formula  space group  functional  predicted band gap E_g [eV]
Br6LiTl2Y  I4/m, #87  ML-HSE06 hybrid DFT  4.6